# Predictions of a model fitted to DFT for known or invented materials (not simulated directly)

According to ML-r²SCAN, the (010) surface of WOsIr2 (P2/m) has a specific surface energy of 3.17 J/m2.
According to ML-r2SCAN+rVV10, the Bi1 In1 S4 Tl2(10-11) surface (R-3m) has a specific surface energy of 0.42 J/m2.
According to ML-r2SCAN+rVV10, the (110) surface of Au2S3 (Fdd2) has a specific surface energy of 0.34 J/m2.
According to ML-r²SCAN, the Cr2 Cu1 O4(311) surface (Fd-3m) has a specific surface energy of 1.60 J/m2.